Short answer: ML-estimated indentation hardness of Mn₀.₀₂₁Ni₀.₀₀₉Fe₂.₀₁Mo₂.₉₈O₈ is 17.4 GPa.
Short answer: ML-estimated indentation hardness of Cs4BiSb3Se7 is 1.17 GPa.
Short answer: ML-estimated indentation hardness of Ti₀.₅₁Zr₀.₄₉B₂ is 22.9 GPa.